Predictions of a model fitted to DFT for real and hypothetical materials (not calculations).

a-Si-B-Ni (15 at.% B and 3 at.% Ni, balance Si)
functional: ML-DFT (r2SCAN)
remark: a learned potential made the glass
formation energy relative to the pure elements: 0.3 eV atom⁻¹

amorphous tin hafnium potassium oxide (Hf/(Sn+Hf+K) = 0.27, K/(Sn+Hf+K) = 0.14)
functional: ML-r2SCAN+rVV10
remark: a learned potential made the glass
formation energy relative to the pure elements: -2.3 eV atom⁻¹

amorphous Si80Fe20 oxide
functional: ML-r2SCAN+rVV10
remark: a learned potential made the glass
formation energy relative to the pure elements: -2.8 eV atom⁻¹

a-Sc-B-H (43 at.% B and 7 at.% H, balance Sc, 2.595 g/cc)
functional: ML-r2SCAN+rVV10
remark: a learned potential made the glass
formation energy relative to the pure elements: -0.2 eV atom⁻¹

a-W-N-Fe (34 at.% N and 31 at.% Fe, balance W)
functional: ML-DFT (r2SCAN)
remark: a learned potential made the glass
formation energy relative to the pure elements: 0.1 eV atom⁻¹

amorphous Hf59Ta29Fe12 oxide
functional: ML-r2SCAN+rVV10
remark: a learned potential made the glass
formation energy relative to the pure elements: -3.4 eV atom⁻¹

amorphous zinc silicon oxide (Si/(Zn+Si) = 0.48)
functional: ML-r2SCAN+rVV10
remark: a learned potential made the glass
formation energy relative to the pure elements: -2.4 eV atom⁻¹

amorphous Sb11Ge12Te77
functional: ML-r2SCAN+rVV10
remark: a learned potential made the glass
formation energy relative to the pure elements: 0.1 eV atom⁻¹